{"compound": "FeRu2Al3", "space_group": "P21/m", "method": "ML-r²SCAN, quasi-harmonic to first order", "r²SCAN orientation-averaged coefficient of linear thermal expansion at 300 K [10⁻⁶/K]": 8.2}
{"compound": "monolayer ZrS3 on PtTe", "method": "ML-r²SCAN+rVV10", "unrelaxed W_sep [J/m^2]": 0.30}
{"compound": "Ga2GeO5", "space_group": "Cmcm", "system": "F on O's site, in the growth that favours it most", "method": "ML-r²SCAN with HSE06 band edges", "remark": "further charges may be stable", "formation energy (EF = Eg/2) [eV]": -0.67}
{"compound": "RuB2 contact on CdSe (000-1)", "method": "ML-DFT (r2SCAN)", "interfacial energy γ [J/m^2]": 1.55}
{"compound": "zinc monoselenide", "space_group": "P6_3mc, no. 186", "system": "interstitial zinc", "method": "ML-r²SCAN+rVV10 with HSE06 band edges", "remark": "further charges may be stable", "(0/1+) CTL above the VBM [eV]": 1.85}
{"compound": "TlPdF3", "space_group": "Pm-3m, no. 221", "method": "ML-DFT (r2SCAN)", "estimated electronic band gap [eV]": 1.65}
{"compound": "V5Si3 contact on c-BN (001)", "method": "ML-r²SCAN with HSE06 band edges", "remark": "this method failed a lab check", "Schottky barrier height for electrons [eV]": 3.08}
{"compound": "Ca contact on GaN (10-10)", "method": "ML-r²SCAN with HSE06 band edges", "remark": "this method failed a lab check", "Schottky barrier height for electrons [eV]": 1.10}